Machine-learning estimates, not calculations

ML-estimated r2SCAN+rVV10 predicts that tetragonal Pt2Si(100) grown on defect chalcopyrite ZnIn2Te4(100) (remark: this method failed a lab check: work of separation) has an ideal work of separation of 1.22 J m⁻².
ML-estimated r2SCAN+rVV10 predicts that FeB-type ZrGe(010) grown on orthorhombic NiGe(001) has an ideal work of separation of 2.73 J m⁻².
ML-estimated r2SCAN+rVV10 predicts that orthorhombic Na2PtO2(001) grown on orthorhombic MoO3(100) has an ideal work of separation of 0.89 J m⁻².
ML-estimated r2SCAN+rVV10 predicts that cubic LuRh2(111) grown on tetragonal TmOI(001) (remark: this method failed a lab check: work of separation) has an ideal work of separation of 1 J m⁻².
ML-estimated r2SCAN+rVV10 predicts that Pa-3 MgSe2(100) on C2/m CuNbO3(110) has an ideal work of separation of 1.03 J m⁻².
ML-estimated r2SCAN+rVV10 predicts that Al(111) on LiGaO2(100) (β-NaFeO2 structure) (remark: this method failed a lab check: a work of adhesion's change between two substrates) has an ideal work of separation of 1.92 J m⁻².
ML-estimated r2SCAN+rVV10 gives cubic CuI(110) grown on half-Heusler YPtSb(110) an ideal work of separation of 0.86 J m⁻².
ML-estimated r2SCAN+rVV10 gives Al3Sc(111) on N-ended Ti3AlN(001) (antiperovskite structure) (remark: this method has passed no lab check, and failed one on pairs that react) an ideal work of separation of 2.46 J m⁻².
ML-estimated r2SCAN+rVV10 gives orthorhombic NiSi(001) grown on tetragonal TiAl(001) an ideal work of separation of 4.71 J m⁻².
ML-estimated r2SCAN+rVV10 predicts that Pnnm Zr2Se(100) on Pnma GdAlO3(100) (remark: this method failed a lab check: work of separation) has an ideal work of separation of 1.28 J m⁻².
ML-estimated r2SCAN+rVV10 predicts that monoclinic Cu6Sn5(100) grown on monoclinic ZrTe3(001) has an ideal work of separation of 0.74 J m⁻².
ML-estimated r2SCAN+rVV10 gives cubic TiIr3(111) grown on tetragonal Sn(110) an ideal work of separation of 3.09 J m⁻².
ML-estimated r2SCAN+rVV10 gives hexagonal WC(10-10) grown on tetragonal PbTiO3(210) (remark: this method failed a lab check: work of separation) an ideal work of separation of 1.48 J m⁻².
ML-estimated r2SCAN+rVV10 gives cubic TmAu(110) grown on tetragonal CdSnAs2(110) (remark: this method failed a lab check: work of separation) an ideal work of separation of 1.82 J m⁻².
ML-estimated r2SCAN+rVV10 gives cubic V3Ge(111) grown on rhombohedral PtTe(0001) an ideal work of separation of 2.71 J m⁻².
ML-estimated r2SCAN+rVV10 gives Au(111) bonded to ZnTiO3(0001) (remark: this method failed a lab check: a work of adhesion's change between two substrates) an ideal work of separation of 0.91 J m⁻².
ML-estimated r2SCAN+rVV10 predicts that CoAl(110) bonded to baddeleyite-type ZrO2(111) (remark: this method failed a lab check: a work of adhesion's change between two substrates) has an ideal work of separation of 1.28 J m⁻².
ML-estimated r2SCAN+rVV10 gives Be(0001) bonded to KBr(001) (remark: this method failed a lab check: a work of adhesion's change between two substrates) an ideal work of separation of 0.33 J m⁻².
ML-estimated r2SCAN+rVV10 gives trigonal BaMg2As2(0001) grown on cubic K2Se(111) an ideal work of separation of 0.48 J m⁻².
ML-estimated r2SCAN+rVV10 gives cubic La(111) grown on hexagonal LaSeF(10-12) (remark: this method failed a lab check: work of separation) an ideal work of separation of 1.39 J m⁻².
ML-estimated r2SCAN+rVV10 gives tetragonal MoSi2(110) grown on rhombohedral RbLaO2(0001) (remark: this method failed a lab check: work of separation) an ideal work of separation of 0.47 J m⁻².
ML-estimated r2SCAN+rVV10 gives I4/m Ga2Te5(101) on Pnma YF3(010) an ideal work of separation of 0.22 J m⁻².
ML-estimated r2SCAN+rVV10 predicts that Imma BaAg2(011) on Cmcm InPO4(001) (remark: this method failed a lab check: work of separation) has an ideal work of separation of 2.6 J m⁻².
ML-estimated r2SCAN+rVV10 gives In(101) bonded to CoO-terminated PtCoO2(01−11) (remark: this method has passed no lab check, and failed one on pairs that react) an ideal work of separation of 2.05 J m⁻².
ML-estimated r2SCAN+rVV10 predicts that tetragonal CdSiAs2(110) grown on rhombohedral SrCN2(11-20) has an ideal work of separation of 0.84 J m⁻².
ML-estimated r2SCAN+rVV10 predicts that CuAu-type NbIr(101) grown on cubic InSb(110) (remark: this method failed a lab check: work of separation) has an ideal work of separation of 1.84 J m⁻².
ML-estimated r2SCAN+rVV10 gives Fm-3m PaN(100) on P213 RuGe(100) (remark: this method failed a lab check: work of separation) an ideal work of separation of 3.53 J m⁻².
ML-estimated r2SCAN+rVV10 predicts that A15 W(110) grown on hexagonal Ti(10-10) has an ideal work of separation of 5.23 J m⁻².
ML-estimated r2SCAN+rVV10 gives Ag(111) on Mo-ended Mo3Si(110) (A15 structure) (remark: this method has passed no lab check, and failed one on pairs that react) an ideal work of separation of 2.71 J m⁻².
ML-estimated r2SCAN+rVV10 predicts that hexagonal Zn(0001) grown on body-centered cubic Li(100) has an ideal work of separation of 1.32 J m⁻².
ML-estimated r2SCAN+rVV10 gives hexagonal Nb2GaC(0001) grown on trigonal IrGe4(0001) an ideal work of separation of 4.12 J m⁻².
ML-estimated r2SCAN+rVV10 predicts that I41/amd Mo2N(001) on Pm-3m CsPbBr3(100) (remark: this method failed a lab check: work of separation) has an ideal work of separation of 1.04 J m⁻².